Machine-learning estimates, not calculations

Crystal; Symmetry; System; Functional; Result
c-Si; -; complex of the Fe interstitial and the Zn_Si substitutional defect at nearest-neighbour separation; ML-HSE06; complex binding energy, Zn_Si(0) + Fe_i(+1) → Zn_Si–Fe_i(+1) 1.14 eV
2H-MoS2; P63/mmc; P occupying one Mo site in the first coordination shell of Cu on the Mo sublattice; ML-HSE06; binding energy of the complex formed via Cu_Mo(-2) + P_Mo(-1) → Cu_Mo–P_Mo(-3) -0.28 eV
2H-WS2; P63/mmc; F on S's site next to interstitial Fe; ML-HSE06; complex binding energy with E_F at the valence band's top -0.22 eV
θ-Al2O3; -; Ta on Al's site next to interstitial F; surrogate HSE06; complex binding energy for total charge 0 1.15 eV
wurtzite GaN; -; iron in place of one gallium atom beside copper substituting for gallium; ML-estimated HSE06; binding energy for Cu_Ga(-1) + Fe_Ga(0) → Cu_Ga–Fe_Ga(-1) 0.28 eV
wurtzite AlN; -; nearest-neighbour configuration of In on the Al sublattice and Ga at a site normally held by N; surrogate HSE06; complex binding energy, Ga_N(+2) + In_Al(0) → Ga_N–In_Al(+2) 0.46 eV
β-Si3N4; -; H at an interstitial site as a nearest neighbour of one Ga atom in place of a host Si atom; ML-HSE06; binding energy (positive if they attract) (Ga_Si(-1) + H_i(+1) → Ga_Si–H_i(0)) 0.97 eV
monoclinic HfO2; -; complex of Sc in place of one Hf atom and an extra, interstitial Fe atom; ML-HSE06; equilibrium binding energy at the conduction band's bottom -0.1 eV